Rough figures, taken from calculations and perturbed at random

[approximate DFT-HSE06] monoclinic hafnium oxide, complex formed by substitutional N on the O site and substitutional F on the O site (remark: at or just beyond a band edge in HSE06): trap level Et − Ev (−1/−2) = 5.53 eV